Provenance: each value below was estimated by a machine-learned model emulating the named method, and none was calculated or measured. Some random noise has been added.

ML-predicted HSE06 predicts the binding energy (drop in energy from two distant neutral defects to one neutral pair) for one Bi atom in place of a host S atom with the O_S substitutional defect as its nearest neighbour in monolayer WS2 to be 0.1 eV.
For the Nb_i defect at the interface of Si(110) with an overlayer of Rh2Sb (relaxed from COD 7222905) (remark: an idealized interface), the ML-predicted r2SCAN dopant segregation energy (best interface site relative to the semiconductor interior, negative if the interface is preferred) is about -2.60 eV.
With ML-predicted r2SCAN, the best-site segregation energy for a single As atom replacing Si placed at the HfOs-on-Si(110) interface (remark: an idealized interface) is about -0.7 eV.
Modelling the nearest-neighbour pair of interstitial B and a single Cu atom replacing Mo in bulk 2H-MoS2 with ML-predicted HSE06, one finds that the binding energy (energy released when two neutral defects form a neutral pair) is 3.52 eV.
